Output of a DFT surrogate for real and hypothetical materials:

When MoNbZrS5 (110) (C2/c) is calculated with ML-r²SCAN+rVV10, the γ_surf is 0.62 J/m².